amorphous (B2O3)0.266(SiO2)0.519(SrO)0.215 / ML-r2SCAN with HSE06's shift (remark: a learned potential made the glass; this method failed a lab check) / predicted Tauc gap: 7.0 eV
amorphous Ge4Te76Se20 / ML-r2SCAN with HSE06's shift (remark: a learned potential made the glass; this method failed a lab check) / predicted Tauc gap: 0.6 eV
amorphous (B2O3)0.59(Nb2O5)0.238(Sc2O3)0.076(ZrO2)0.095 / ML-r2SCAN with HSE06's shift (remark: a learned potential made the glass; this method failed a lab check) / predicted Tauc gap: 4.6 eV
amorphous Cu39Li37Y24 oxide / ML-r2SCAN with HSE06's shift (remark: a learned potential made the glass; this method failed a lab check) / predicted Tauc gap: 3.8 eV
amorphous Si87Bi13 oxynitride with 55% N / ML-r2SCAN with HSE06's shift (remark: a learned potential made the glass; this method failed a lab check) / predicted Tauc gap: 3.9 eV
amorphous As27Mg73 / ML-r2SCAN with HSE06's shift (remark: a learned potential made the glass; this method failed a lab check) / predicted Tauc gap: 2.0 eV
amorphous Si44B28Al19Li9 oxide / ML-r2SCAN with HSE06's shift (remark: a learned potential made the glass; this method failed a lab check) / predicted Tauc gap: 7.3 eV
amorphous (HfO2)0.721(WO3)0.264(Ga2O3)0.015 / ML-r2SCAN with HSE06's shift (remark: a learned potential made the glass; this method failed a lab check) / predicted Tauc gap: 4.2 eV
amorphous (SrO)0.55(HfO2)0.45 / ML-r2SCAN with HSE06's shift (remark: a learned potential made the glass; this method failed a lab check) / predicted Tauc gap: 5.1 eV
amorphous Ta57Cu43 oxide / ML-r2SCAN with HSE06's shift (remark: a learned potential made the glass; this method failed a lab check) / predicted Tauc gap: 4.2 eV
amorphous Si0.67Al0.33O1.357N0.318 / ML-r2SCAN with HSE06's shift (remark: a learned potential made the glass; this method failed a lab check) / predicted Tauc gap: 5.8 eV
amorphous As9In59S32 / ML-r2SCAN with HSE06's shift (remark: a learned potential made the glass; this method failed a lab check) / predicted Tauc gap: 0.5 eV
amorphous Co46Zn31Al23 oxide / ML-r2SCAN with HSE06's shift (remark: a learned potential made the glass; this method failed a lab check) / predicted Tauc gap: 3.7 eV
amorphous (HfO2)0.597(TiO2)0.298(La2O3)0.105 / ML-r2SCAN with HSE06's shift (remark: a learned potential made the glass; this method failed a lab check) / predicted Tauc gap: 4.4 eV
amorphous Al0.77Pb0.23O0.875N0.34 / ML-r2SCAN with HSE06's shift (remark: a learned potential made the glass; this method failed a lab check) / predicted Tauc gap: 3.5 eV
amorphous As28Te52Se20 / ML-r2SCAN with HSE06's shift (remark: a learned potential made the glass; this method failed a lab check) / predicted Tauc gap: 0.8 eV
amorphous Hf45Ta30Bi25 oxide / ML-r2SCAN with HSE06's shift (remark: a learned potential made the glass; this method failed a lab check) / predicted Tauc gap: 4.2 eV
amorphous Sc56Al44 oxynitride with 17% N / ML-r2SCAN with HSE06's shift (remark: a learned potential made the glass; this method failed a lab check) / predicted Tauc gap: 4.4 eV
amorphous (HfO2)0.395(La2O3)0.191(SiO2)0.289(Al2O3)0.125 / ML-r2SCAN with HSE06's shift (remark: a learned potential made the glass; this method failed a lab check) / predicted Tauc gap: 5.9 eV
amorphous Zr55Si37Ni8 oxide / ML-r2SCAN with HSE06's shift (remark: a learned potential made the glass; this method failed a lab check) / predicted Tauc gap: 5.2 eV
amorphous N81B19 oxide / ML-r2SCAN with HSE06's shift (remark: a learned potential made the glass; this method failed a lab check) / predicted Tauc gap: 4.5 eV
amorphous (TiO2)0.658(Nb2O5)0.201(Bi2O3)0.114(Al2O3)0.027 / ML-r2SCAN with HSE06's shift (remark: a learned potential made the glass; this method failed a lab check) / predicted Tauc gap: 3.9 eV
amorphous W8Se92 / ML-r2SCAN with HSE06's shift (remark: a learned potential made the glass; this method failed a lab check) / predicted Tauc gap: 1.4 eV
amorphous Si0.54Al0.46O0.674N0.73 / ML-r2SCAN with HSE06's shift (remark: a learned potential made the glass; this method failed a lab check) / predicted Tauc gap: 5.0 eV
amorphous W19Te26Se55 / ML-r2SCAN with HSE06's shift (remark: a learned potential made the glass; this method failed a lab check) / predicted Tauc gap: 1.2 eV
amorphous (Bi2O3)0.419(Al2O3)0.291(GeO2)0.291 / ML-r2SCAN with HSE06's shift (remark: a learned potential made the glass; this method failed a lab check) / predicted Tauc gap: 3.7 eV
amorphous (SiO2)0.46(MgO)0.3(GeO2)0.24 / ML-r2SCAN with HSE06's shift (remark: a learned potential made the glass; this method failed a lab check) / predicted Tauc gap: 5.1 eV
amorphous (PbO)0.68(SiO2)0.32 / ML-r2SCAN with HSE06's shift (remark: a learned potential made the glass; this method failed a lab check) / predicted Tauc gap: 3.4 eV
amorphous Mg23Te36Se41 / ML-r2SCAN with HSE06's shift (remark: a learned potential made the glass; this method failed a lab check) / predicted Tauc gap: 1.1 eV
amorphous (TiO2)0.5(TeO2)0.5 / ML-r2SCAN with HSE06's shift (remark: a learned potential made the glass; this method failed a lab check) / predicted Tauc gap: 3.6 eV
amorphous Zr0.53Si0.47O1.581N0.279 / ML-r2SCAN with HSE06's shift (remark: a learned potential made the glass; this method failed a lab check) / predicted Tauc gap: 4.3 eV
amorphous (In2O3)0.282(GeO2)0.321(WO3)0.218(SiO2)0.179 / ML-r2SCAN with HSE06's shift (remark: a learned potential made the glass; this method failed a lab check) / predicted Tauc gap: 3.9 eV